Learned estimates of DFT results for known or invented materials (not simulated directly).

ML-r2SCAN with HSE06's shift run on silicon calcium aluminum oxynitride glass (Si0.79Ca0.15Al0.06O0.728N0.728) (remark: a learned potential made the glass; this method failed a lab check) finished: predicted Tauc gap = 5.14 eV
ML-r2SCAN with HSE06's shift run on Te0.3Sb0.28Se0.22As0.2 glass (remark: a learned potential made the glass; this method failed a lab check) finished: predicted Tauc gap = 0.83 eV
ML-r2SCAN with HSE06's shift run on amorphous Al49Si44Ge7 oxide (remark: a learned potential made the glass; this method failed a lab check) finished: predicted Tauc gap = 5.56 eV
ML-r2SCAN with HSE06's shift run on S0.7P0.23Ge0.07 glass (remark: a learned potential made the glass; this method failed a lab check) finished: predicted Tauc gap = 2.45 eV